Values estimated by a neural network for possibly hypothetical materials:

Within ML-r2SCAN+rVV10, BaSrZr2SeS5 [Pmc21] is found to have a 13 component of the elastic stiffness tensor in Voigt notation of 41 GPa.